Surrogate-model predictions

At the estimated HSE06 level, the Mo_Al-W_Al pair in α-Al2O3 (R-3c) (remark: shallow levels aren't counted) shows a 0/-1 ionization level above the VBM of 5.94 eV. According to ML-estimated HSE06, P on O's site next to interstitial O in monoclinic HfO2 (remark: shallow levels aren't counted) has a transition level above valence band (+3/+1) of 2.67 eV. At the ML-predicted HSE06 level, Li on Si's site next to Sn on Si's site in low quartz (SiO2) (remark: shallow levels aren't counted) shows a (+1/0) level measured from the valence band maximum of 1.73 eV. According to estimated HSE06, F on O's site next to interstitial C in monoclinic ZrO2 (P21/c) (remark: shallow levels aren't counted) has a +2/+1 level, VBM-referenced of 2.85 eV.